{"formula": "orthorhombic Ba3Ac6Zn6Cu3Ge2S16", "sg": "#63", "xc": "ML-HSE06", "estimated E_g [eV]": 0.21}
{"formula": "FeGe on c-BN(110)", "xc": "ML-r²SCAN with HSE06 band edges", "remark": "this method failed a lab check", "Schottky barrier Φ_n [eV]": 2.81}
{"formula": "glassy Si20.7Al5.3La5.3Zr3.9O64.9", "xc": "ML-r2SCAN", "remark": "a learned potential made the glass", "dielectric constant κ (static)": 8.4}
{"formula": "Ge solute in Co at 850 K", "xc": "ML-r2SCAN", "free energy of solute segregation to grain boundaries [eV]": -0.32}
{"formula": "cubic Zn4Te3Se", "sg": "#215", "case": "zinc-site lithium", "xc": "ML-HSE06", "remark": "further charges may be stable", "acceptor ionization energy (0/-1) [eV]": 0.06}
{"formula": "ZnxCd1−xSe (x = 0.8125)/In0.5Ga0.5As0.5Sb0.5, pseudomorphic on GaAs(110)", "xc": "ML-HSE06+SOC", "remark": "this method failed a lab check", "VBO (Zn0.8125Cd0.1875Se relative to In0.5Ga0.5As0.5Sb0.5) [eV]": -1.68}
{"formula": "orthorhombic Zr4Al3Ga9 (1 1 0) surface", "sg": "#44", "xc": "ML-LDA", "γ_surf [J/m²]": 1.44}
{"formula": "monolayer antimonene on HfTe2", "xc": "ML-r²SCAN+rVV10 with HSE06 band edges", "remark": "this method failed a lab check", "Schottky barrier Φ_n [eV]": 1.39}